an ML model of a dielectric-dependent hybrid + SOC predicts that the β-Al0.5In0.25Ga1.25O3/β-AlGaO3 heterojunction (substrate: β-Al0.5Ga1.5O3(010)) (remark: this method failed a lab check) has a barrier height for holes going from the first layer to the second layer of 0.13 eV.

ML-r2SCAN gives ZrNbSe (P4/nmm) an estimated band gap of 0.00 eV.

ML-r2SCAN predicts that TiV5Sb2 (Imm2) has a G-modulus of 65 GPa.

ML-r²SCAN+rVV10 predicts that single-layer ZrS2 supported on NbS2 has an energy per unit area to separate the interface into unrelaxed slabs of 0.26 J m⁻².

ML-r2SCAN gives the (11-20) surface plane of Nb7Rh6B8 (P6/m) a work function φ of 4.29 eV.

ML-r²SCAN+rVV10 predicts that Nb2Ag5Te11 (C2/m) has an enthalpy of formation of -0.18 eV per atom.

ML-r²SCAN+rVV10 predicts that amorphous Sr73Si27 oxide (remark: a learned potential made the glass) has a per-atom formation energy of -3.19 eV per atom.

an ML model of a learned potential predicts that non-crystalline Ge4As53Se43 has a density of 4.29 g/cm³.

ML-HSE06 + SOC gives GaAs0.1875P0.3125Sb0.5/GaAs0.8125P0.1875 on GaAs(001) (remark: this method failed a lab check) a barrier height for electrons going from the first layer to the second layer of -0.20 eV.

ML-r2SCAN gives Sr6Ca11P6Pd14 (C2/m) an estimated band gap of 0.00 eV.

ML-r²SCAN+rVV10 gives Ba3Mg6GeSb4Te (Cmc21) (remark: without LO-TO splitting) a top zone-centre optical mode of 288 cm-1.

ML-r2SCAN predicts that CdZn4Se4S (Imm2) has an average electron effective mass of 0.139 m₀.